{"compound": "Ta2Ni3S8", "space_group": "Pbam", "system": "Ni on the Ta site (Ni_Ta)", "method": "ML-HSE", "remark": "further charges may be stable", "transition level ε(0/-1) measured from the VBM [eV]": 0.85}
{"compound": "Mn6P2Te3", "space_group": "Cmme", "system": "300 K", "method": "ML-r²SCAN+rVV10", "κL (isotopically pure) [W/m·K]": 1.90}
{"compound": "Ti3O(10-10) (P-31c) on a Ca2SnO4(010) (Pbam) substrate", "method": "ML-r²SCAN+rVV10 with HSE06 band edges", "remark": "this method failed a lab check", "Schottky barrier height for electrons [eV]": 0.41}
{"compound": "La3RhC4", "space_group": "C2/m", "method": "ML-r²SCAN", "G-modulus [GPa]": 31.5}